Estimated by a model fitted to DFT

Compound; Theory; Remark; Result
Fm-3m Pt(111)/I4/mmm In(001) interface; estimated r2SCAN+rVV10; -; work of separation (WoS) 3.06 J m⁻²
Pnma YFeO3(100) on F-43m ZnS(110); estimated r2SCAN+rVV10; -; work of separation (WoS) 1.2 J m⁻²
Ir(001) in contact with N-terminated Ta2N(−12−11) (ε-Fe2N type); estimated r2SCAN+rVV10; this method has passed no lab check, and failed one on pairs that react; interfacial cleavage energy 5.09 J m⁻²
P4/mmm PdHg(110)/Fm-3m ThSe(100) interface; estimated r2SCAN+rVV10; -; work of separation (WoS) 1.6 J m⁻²
R-3c Ni3C(10-14)/I41/a BaAu2O4(112) interface; estimated r2SCAN+rVV10; this method failed a lab check: work of separation; work of separation (WoS) 3.63 J m⁻²
C2/c Pd5B2(201)/I41/amd YSi2(101) interface; estimated r2SCAN+rVV10; -; work of separation (WoS) 3.39 J m⁻²
P63/mmc PdTe(10-11)/Pnma Ca2Ge(001) interface; estimated r2SCAN+rVV10; this method failed a lab check: work of separation; work of separation (WoS) 1.53 J m⁻²
La(001) on SrF2(110) (fluorite structure); estimated r2SCAN+rVV10; this method failed a lab check: a work of adhesion's change between two substrates; interfacial cleavage energy 0.72 J m⁻²
P-6m2 ZrTe(11-20) on F-43m BAs(111)A; estimated r2SCAN+rVV10; this method failed a lab check: work of separation; work of separation (WoS) 1.64 J m⁻²
Fm-3m YSe(100)/Immm CsS(101) interface; estimated r2SCAN+rVV10; this method failed a lab check: work of separation; work of separation (WoS) 0.7 J m⁻²
Pa-3 PdAs2(111)/P63/mmc Hf(0001) interface; estimated r2SCAN+rVV10; -; work of separation (WoS) 3.87 J m⁻²
Fd-3m Pd13Te3(111)/F-43m BN(111)A interface; estimated r2SCAN+rVV10; this method failed a lab check: work of separation; work of separation (WoS) 2.06 J m⁻²